Pb4Zr3TiO12 (space group P21)
functional: ML-r2SCAN
ion-clamped dielectric constant (r²SCAN): 5.66